| crystal | space group | case | theory | energy to exchange two nearby atoms [eV] |
|---|---|---|---|---|
| Ir3Pt4 | Pnma | Ir and Pt on each other's sites, charge: 0 | ML-r²SCAN | -0.04 |
| aluminium tantalate | P2/c | Al and Ta on each other's sites, charge: 0 | ML-r²SCAN | 1.53 |
| Bi2SeTe2 | R-3m | Bi and Te on each other's sites, charge: 0 | ML-r2SCAN+rVV10 | 1.57 |
| PtZn3 | P63/mmc | Zn and Pt on each other's sites, charge: 0 | ML-r²SCAN | 0.81 |
| CaFe4Si2 | P4_2/mnm | Si and Ca on each other's sites, charge: 0 | ML-r²SCAN | 3.18 |
| ThAl2 | P63/mmc | Th and Al on each other's sites, charge: 0 | ML-r²SCAN | 2.69 |
| Br4Gd3LaO4 | Amm2 | Gd and O on each other's sites, charge: 0 | ML-r2SCAN+rVV10 | 10.20 |
| Cu4Hf3O8 | R-3m | Hf and Cu on each other's sites, charge: 0 | ML-r²SCAN | 3.40 |
| CuGa11Ti4 | I4/mmm | Ga and Ti on each other's sites, charge: 0 | ML-r²SCAN | 1.67 |
| dimagnesium silicate | Pnma | Si and Mg on each other's sites, charge: 0 | ML-r²SCAN | 4.45 |
| GeLuSb | P4/nmm | Sb and Ge on each other's sites, charge: 0 | ML-r²SCAN | 0.74 |
| Ga2GeO4F2 | Pnma | O and Ga on each other's sites, charge: 0 | ML-r2SCAN+rVV10 | 11.19 |
| Ge5In3O30Sc2Ta5 | P4_2nm | In and Ta on each other's sites, charge: 0 | ML-r²SCAN | 0.49 |
| Ga2Ni3Ta | P4/mmm | Ga and Ta on each other's sites, charge: 0 | ML-r²SCAN | 0.63 |
| Sr3Au8Ge3 | Pnnm | Au and Ge on each other's sites, charge: 0 | ML-r²SCAN | 0.06 |
| HfO3V | C2/m | O and Hf on each other's sites, charge: 0 | ML-r2SCAN+U | 8.28 |
| platinum dibismuthide | P2/m | Pt and Bi on each other's sites, charge: 0 | ML-r²SCAN | 2.66 |
| AgKMgN4O12 | P-1 | Ag and Mg on each other's sites, charge: 0 | ML-r²SCAN | 0.90 |
| BaO6RuV | P312 | Ba and Ru on each other's sites, charge: 0 | ML-r²SCAN | 5.24 |
| LaO7TaY2 | Cmcm | La and Ta on each other's sites, charge: 0 | ML-r²SCAN | 2.64 |
| InLa2Pt2 | Cmmm | In and Pt on each other's sites, charge: 0 | ML-r²SCAN | 1.31 |
| BeHf2Ni6Zn7 | P3m1 | Hf and Zn on each other's sites, charge: 0 | ML-r²SCAN | 0.80 |
| BiS6Sb3 | R3m | Bi and Sb on each other's sites, charge: 0 | ML-r2SCAN+rVV10 | -0.19 |
| beta-tricarbon tetranitride | - | C and N on each other's sites, charge: 0 | ML-r²SCAN | 2.28 |